Estimated by a model fitted to DFT

formula, theory, remark, work of separation W_sep [J/m^2]
I4₁/a CaWO₄(112) covered by Fm3̄m PbSe(111), estimated r²SCAN+rVV10, -, 0.32
P4̄3m Cu₃VSe₄(110) covered by F4̄3m GaP(110), estimated r²SCAN+rVV10, -, 0.9
P6₂22 CrSi₂(101̄0) covered by I4̄2d CuInTe₂(110), estimated r²SCAN+rVV10, -, 1.75
I4̄2m Cu₂ZnGeS₄(110) covered by Fm3̄m YH₂(111), estimated r²SCAN+rVV10, this method failed a lab check: work of separation, 1.21
Pnma IrSi(011) covered by Pm3̄m TmIn₃(100), estimated r²SCAN+rVV10, -, 2.59
P4/nmm WO₃(001) covered by Fm3̄m NiSi₂(110), estimated r²SCAN+rVV10, this method failed a lab check: work of separation, 1.01
Pnma NiGe(011) on I4/mmm HfH2(101), estimated r²SCAN+rVV10, -, 2.36
Pm3̄m VIr₃(110) covered by Fm3̄m ScB₁₂(110), estimated r²SCAN+rVV10, -, 5.12
AgMg(110)/Li-ended γ-LiAlO2-structured LiAlO₂(101) stack, estimated r²SCAN+rVV10, this method failed a lab check: a work of adhesion's change between two substrates, 0.73
P4/mmm NbIr(101) on P4/mbm Hf3Si2(100), estimated r²SCAN+rVV10, -, 4.51
P4̄m2 InGaSb₂(100) [zincblende (110)] covered by C2/m Hf₂Te(001), estimated r²SCAN+rVV10, this method failed a lab check: work of separation, 0.75
Cu(001)/anti-anatase-structured Mo₂N(101) stack, estimated r²SCAN+rVV10, "this method has passed no lab check, and failed one on pairs that react", 3.07